# Neural-network predictions for possibly hypothetical materials (not simulated directly)

ML-DFT (r2SCAN) run on Bi2 Ge1 O5 (C2/c), at 300 K finished: frequency at which the normalised accumulated lattice thermal conductivity reaches 50% = 47 cm⁻¹